Surrogate-model predictions

Within ML-estimated r2SCAN+rVV10, I4/mcm thallium indium ditelluride (110)/Pbcn calcium metaborate (001) is found to have a work per unit area to separate the interface into two free surfaces of 0.26 J/m2.